Task: estimate the ML-HSE06 hybrid DFT result for Bi₃Hf₂Na₄K₃S₁₂(021) (space group #5) (from the bulk band edges).
Answer: VBM depth below vacuum 5.27 eV

Task: estimate the ML-r2SCAN+D3 result for Ga–Si–As amorphous alloy (81 at.% Ga, 9 at.% Si and 10 at.% As) (remark: a learned potential made the glass).
Answer: estimated electronic gap not counting tail states 1.71 eV

Task: estimate the ML-r2SCAN meta-GGA result for GaNi₂Li(100) (space group #139).
Answer: surface energy γ 1.57 J m-2

Task: estimate the ML-r2SCAN+rVV10 result for P-3m1 SrMg2Sb2(0001) on P-3m1 CaMg2Sb2(0001), fit 2 (remark: this method failed a lab check).
Answer: work of interfacial separation 1.04 J m-2

Task: estimate the ML-r2SCAN+rVV10 result for PbSe (100)/TlCl (100) (remark: this method failed a lab check).
Answer: work of interfacial separation 0.33 J m-2

Task: estimate the ML-r2SCAN meta-GGA result for a-MgTiSiOx (Mg:Ti:Si = 52:41:7) (remark: a learned potential made the glass).
Answer: E_form -2.96 eV atom⁻¹

Q: What does ML-r2SCAN with HSE06 band edges give for substitutional F on the O site in ScAcSrO₄ (space group #107) (under the most favorable growth conditions for the defect) (remark: further charges may be stable)?
A: The midgap formation energy is -1.33 eV.

Task: estimate the ML-r2SCAN+rVV10 result for NdSbOSe₂ (space group #129) (temperature: 300 K).
Answer: κ_lat without phonon-isotope scattering 3.7 W m⁻¹ K⁻¹